| crystal | space group | method | maximum local magnetic moment [μB] |
|---|---|---|---|
| MoLa3Te5 | P-62m, #189 | ML-r²SCAN | 2.24 |
| TiMn9Li5O20 | P1, #1 | ML-r2SCAN+U | 3.52 |